Surrogate-model predictions:

According to ML-r²SCAN, the (101) surface of Ba-Ag-Ga compound Ba4AgGa (P4/mmm) has an E_ads(H) from r2SCAN of -0.63 eV.
According to ML-r2SCAN+rVV10, hafnium tin sulfide (HfSnS4) (P2/m) has a predicted band-gap energy of 0.53 eV.
At the ML-r²SCAN level, silver palladium telluride (AgPdTe2) (Pm) shows an orientation-averaged linear expansion coefficient α(300 K) of 15.4 10⁻⁶/K.
According to ML-HSE06 + SOC, the Ga0.6875Al0.3125N–Al0.8125In0.1875N heterointerface on GaN(0001) (remark: this method failed a lab check) has a conduction band offset of In0.1875Al0.8125N with respect to Al0.3125Ga0.6875N of -0.04 eV.
According to ML-r2SCAN on a learned potential's paths, Ru migration by the interstitial mechanism in YSc3Ru2 (P4/mmm) (path: the easiest) has a barrier height for migration of 0.82 eV.
According to ML-r²SCAN, an As3SSc4(10-12) slab (P6_3/mmc) has a work function of 3.39 eV.
According to ML-r²SCAN, the Ba-Sr-La compound Ba4Sr15La (P4/mmm) has an enthalpy of formation of 0.04 eV atom⁻¹.
At the ML-r2SCAN+rVV10 level, palladium magnesium antimonide (Pd5Mg4Sb2) (P-3m1) shows a predicted band-gap energy of 0.00 eV.
According to ML-r²SCAN, TiCu2Al on Si(110), with segregated S has an interface energy E_int of 0.61 J/m².
According to ML-HSE06, sodium thallium indium oxide (Na3Tl2InO6) (Pna2_1) has a predicted band-gap energy of 1.81 eV.
According to ML-RPBE, the (110) surface of calcium rhodium boride (Ca2RhB10) (Pbam) has a ΔE_ads(CH3) at the RPBE level of -0.11 eV.
At the ML-r²SCAN level, the largely disordered NiPb/a-HfSiO4 interface (remark: a learned potential made the glass) shows an unrelaxed work of separation of 0.23 J/m².